Output of a DFT surrogate for possibly hypothetical materials

Calculations on Rb2HfBr6 (Fm-3m) with ML-r²SCAN + spin-orbit coupling yield a r2SCAN gap with the coupling of 3.39 eV.